Estimates, from a fitted model

# ML-estimated band gap [eV]; ML-estimated formation enthalpy [eV/atom]; ML-estimated Debye temperature [K]; ML-estimated volume per atom [Å³]; ML-estimated shear modulus G [GPa]
Pr$_{0.94}$Y$_{0.06}$GaO$_{3}$ is 4.63 -3.1 507 11.73 88
VO2F is 2.34 -2.5 393 12.13 29.8
Zn0.978Ni0.022Se is 2.64 -0.8 272 22.6 27.5
Sn$_{2}$Si$_{0.9}$Ge$_{0.1}$S$_{4}$ is 2.16 -0.59 215 24.6 14.3
NbRb3Fe4O12 is 1.40 -1.9 349 14.61 32.0
B$_{0.93}$Ga$_{0.07}$P is 2.11 -0.51 885 12.35 140
Y$_{0.5}$Sb$_{1.5}$S$_{3}$ is 1.39 -0.79 234 24.0 20.1
Ba$_{2}$AgGe$_{3}$ is 0.33 -0.60 234 27.8 28.9